Estimates for ideal, clean interfaces

formula & theory & work of separation [J/m²] \\
\hline
Fm-3m Ca(110)/P6_3/mcm Sc5Si3(10-10) junction & ML-predicted r2SCAN+rVV10 & 1.6 \\